ML estimates for real and hypothetical materials (not first-principles results).

Be8Cd8Ge16AuAs31 (space group P1) was studied in ML-r2SCAN, without spin-orbit coupling, averaged at 300 K, over all directions, where its avg. m_h* equals 0.4 m0.
C_N in monoclinic ScGa7N8 (space group Cm) was studied in ML-DFT-HSE06 (remark: further charges may be stable), where its E(0/−1) - E_VBM equals 1.0 eV.
The (111) surface of Pt3Mg (space group Pm-3m) was studied in ML-RPBE, where its adsorption energy of CO calculated with the RPBE functional equals -1.8 eV.
Within ML-DFT-r2SCAN, cubic CaPt (221) (space group Pm-3m) is found to have a work function φ of 2.9 eV.